Estimates from a network trained on simulations for known or invented materials (not simulated directly)

* amorphous SnO2–HfO2–Bi2O3 (61.1 mol% SnO2, 27.8 mol% HfO2, 11.1 mol% Bi2O3): ML-r2SCAN+rVV10 (remark: a learned potential made the glass) formation energy -2.3 eV per atom
* amorphous Al2O3–ZrO2–HfO2 (33.3 mol% Al2O3, 56 mol% ZrO2, 10.7 mol% HfO2): ML-r2SCAN+rVV10 (remark: a learned potential made the glass) formation energy -3.5 eV per atom
* amorphous Fe35Co49Al16: ML-r2SCAN (remark: a learned potential made the glass) formation energy 0.0 eV per atom
* amorphous Ca51C49 oxide: ML-r2SCAN+rVV10 (remark: a learned potential made the glass) formation energy -2.9 eV per atom
* amorphous HfO2–La2O3–TiO2–Ta2O5 (42.1 mol% HfO2, 18.4 mol% La2O3, 26.3 mol% TiO2, 13.2 mol% Ta2O5): ML-r2SCAN+rVV10 (remark: a learned potential made the glass) formation energy -3.6 eV per atom
* amorphous Ni12B68N10O10 (at.%, 2.313 g/cc): ML-r2SCAN+rVV10 (remark: a learned potential made the glass) formation energy -0.3 eV per atom
* amorphous Zr57H43 (at.%, 2.877 g/cc): ML-r2SCAN+rVV10 (remark: a learned potential made the glass) formation energy -0.2 eV per atom
* amorphous HfO2–MgO–Al2O3 (60.5 mol% HfO2, 36.9 mol% MgO, 2.6 mol% Al2O3): ML-r2SCAN+rVV10 (remark: a learned potential made the glass) formation energy -3.5 eV per atom
* amorphous HfO2–Ta2O5–Al2O3–B2O3 (58.2 mol% HfO2, 24.1 mol% Ta2O5, 12.1 mol% Al2O3, 5.7 mol% B2O3): ML-r2SCAN+rVV10 (remark: a learned potential made the glass) formation energy -3.3 eV per atom
* amorphous W80Mg20 oxide: ML-r2SCAN+rVV10 (remark: a learned potential made the glass) formation energy -2.4 eV per atom
* amorphous Sb4Se96 (at.%): ML-r2SCAN+rVV10 (remark: a learned potential made the glass) formation energy 0.1 eV per atom
* amorphous SnO2–B2O3–SiO2 (83 mol% SnO2, 6.4 mol% B2O3, 10.6 mol% SiO2): ML-r2SCAN+rVV10 (remark: a learned potential made the glass) formation energy -1.9 eV per atom
* amorphous Ni43Pt33Al24 (at.%): ML-r2SCAN (remark: a learned potential made the glass) formation energy -0.4 eV per atom
* amorphous In2O3–Lu2O3 (97 mol% In2O3, 3 mol% Lu2O3): ML-r2SCAN+rVV10 (remark: a learned potential made the glass) formation energy -1.8 eV per atom
* amorphous Sc54Ta26Hf20 oxide: ML-r2SCAN+rVV10 (remark: a learned potential made the glass) formation energy -3.6 eV per atom
* amorphous ZnO–Ga2O3–Al2O3–ZrO2 (60.1 mol% ZnO, 21.6 mol% Ga2O3, 9.2 mol% Al2O3, 9.2 mol% ZrO2): ML-r2SCAN+rVV10 (remark: a learned potential made the glass) formation energy -2.1 eV per atom